Machine-learning estimates, not calculations

{"formula": "P63/mmc Be(0001) on P21/m NbSe3(10-1)", "xc": "ML-predicted r2SCAN+rVV10", "work of separation [J/m²]": 0.36}
{"formula": "cubic indium phosphide (100)/tetragonal InGaP2(100) [zincblende (110)]", "xc": "ML-predicted r2SCAN+rVV10", "work of separation [J/m²]": 1.54}
{"formula": "trigonal dititanium oxide (01-11)/C54 RuAl2(001)", "xc": "ML-predicted r2SCAN+rVV10", "remark": "this method failed a lab check: work of separation", "work of separation [J/m²]": 3.22}
{"formula": "tetragonal zirconium silicon sulfide (001)/NaCl-type PaAs(100)", "xc": "ML-predicted r2SCAN+rVV10", "work of separation [J/m²]": 1.14}
{"formula": "P41212 Ti5Si4(101) on Fm-3m Rh(110)", "xc": "ML-predicted r2SCAN+rVV10", "work of separation [J/m²]": 5.51}
{"formula": "β-Mn-type Mo3Al2C(100)/λ-NdBO3(101)", "xc": "ML-predicted r2SCAN+rVV10", "remark": "this method failed a lab check: work of separation", "work of separation [J/m²]": 1.43}
{"formula": "tetragonal zirconium silicon sulfide (001)/face-centered cubic lead(111)", "xc": "ML-predicted r2SCAN+rVV10", "work of separation [J/m²]": 0.59}
{"formula": "hexagonal samarium(0001)/C49 hafnium digermanide (010)", "xc": "ML-predicted r2SCAN+rVV10", "work of separation [J/m²]": 2.83}
{"formula": "Pm-3m Ti3AlC(100) on I41/amd Sn(110)", "xc": "ML-predicted r2SCAN+rVV10", "work of separation [J/m²]": 2.33}
{"formula": "hexagonal hafnium(0001)/monoclinic SrGa4O7(100)", "xc": "ML-predicted r2SCAN+rVV10", "remark": "this method failed a lab check: work of separation", "work of separation [J/m²]": 3.51}
{"formula": "CsCl-type HoMg(110)/α-W(100)", "xc": "ML-predicted r2SCAN+rVV10", "work of separation [J/m²]": 3.68}
{"formula": "cubic yttrium dihydride (110)/trigonal Li2CeP2(0001)", "xc": "ML-predicted r2SCAN+rVV10", "remark": "this method failed a lab check: work of separation", "work of separation [J/m²]": 1.46}
{"formula": "tetragonal iron platinum (101)/trigonal silver subfluoride (10-10)", "xc": "ML-predicted r2SCAN+rVV10", "work of separation [J/m²]": 1.75}
{"formula": "hexagonal yttrium diboride (10-11)/trigonal AgScSe2(10-12)", "xc": "ML-predicted r2SCAN+rVV10", "remark": "this method failed a lab check: work of separation", "work of separation [J/m²]": 1.35}
{"formula": "orthorhombic bismuth niobate (010)/hexagonal molybdenum diselenide (0001)", "xc": "ML-predicted r2SCAN+rVV10", "work of separation [J/m²]": 0.27}
{"formula": "Pn-3m SiC2N4(111) on R-3 CaSnO3(0001)", "xc": "ML-predicted r2SCAN+rVV10", "work of separation [J/m²]": 1.38}
{"formula": "P63/mmc Nd(0001) on P63mc GaN(10-10)", "xc": "ML-predicted r2SCAN+rVV10", "remark": "this method failed a lab check: work of separation", "work of separation [J/m²]": 2.6}
{"formula": "rhombohedral sodium lutetium sulfide (0001)/tetragonal barium titanate (100)", "xc": "ML-predicted r2SCAN+rVV10", "work of separation [J/m²]": 0.96}
{"formula": "Im-3m W(110) on Fd-3m LuRh2(111)", "xc": "ML-predicted r2SCAN+rVV10", "work of separation [J/m²]": 5.33}
{"formula": "tetragonal molybdenum dioxide (100)/orthorhombic strontium bismuth tantalate (100)", "xc": "ML-predicted r2SCAN+rVV10", "remark": "this method failed a lab check: work of separation", "work of separation [J/m²]": 1.3}
{"formula": "N-terminated tantalum nitride (10−12) (tungsten carbide type) covered by ruthenium(0001)", "xc": "ML-predicted r2SCAN+rVV10", "remark": "this method has passed no lab check, and failed one on pairs that react", "work of separation [J/m²]": 2.84}
{"formula": "cubic Co2MnGa(110)/L12 ThRh3(110)", "xc": "ML-predicted r2SCAN+rVV10", "work of separation [J/m²]": 4.48}
{"formula": "perovskite potassium tantalate (110)/orthorhombic ScAlN2(010) [wurtzite (10-10)]", "xc": "ML-predicted r2SCAN+rVV10", "work of separation [J/m²]": 1.52}
{"formula": "bct indium(101)/orthorhombic silicon disulfide (010)", "xc": "ML-predicted r2SCAN+rVV10", "remark": "this method failed a lab check: work of separation", "work of separation [J/m²]": 0.21}